Surrogate-model predictions

| compound | symmetry | system | functional | result |
|---|---|---|---|---|
| monoclinic HfO₂ | - | complex of a B-for-Hf substitution and an In-for-Hf substitution | estimated HSE06 | binding energy (positive if they attract) (B_Hf(-2) + In_Hf(-1) → B_Hf–In_Hf(-3)) -0.12 eV |
| 4H-SiC | P63mc | Si on C's site next to Te on C's site | ML-estimated HSE06 | binding energy (positive if they attract) (Fermi level at the valence band's top) -0.32 eV |
| GaN | - | complex of a Li-for-Ga substitution and a Zr-for-Ga substitution | ML-HSE06 | binding energy (positive if they attract) (Fermi level at the conduction band's bottom) 1.19 eV |
| α-quartz SiO₂ | P3₂21 | complex of a Hf-for-Si substitution and a Nb-for-Si substitution | ML-HSE06 | binding energy (positive if they attract) (between neutral defects) 0.23 eV |
| β-Ga2O3 | C2/m | La on Ga's site next to Ti on Ga's site | surrogate HSE06 | binding energy (positive if they attract) (La_Ga(0) + Ti_Ga(+1) → La_Ga–Ti_Ga(+1)) 0.2 eV |
| wurtzite AlN | P63mc | interstitial Cr next to interstitial Cr | ML-estimated HSE06 | binding energy (positive if they attract) (Cr_i(+1) + Cr_i(+2) → Cr_i–Cr_i(+3)) -0.39 eV |
| monoclinic ZrO₂ | - | complex of an Al-for-Zr substitution and a Ga-for-O substitution | ML-estimated HSE06 | binding energy (positive if they attract) (between neutral defects) 3.97 eV |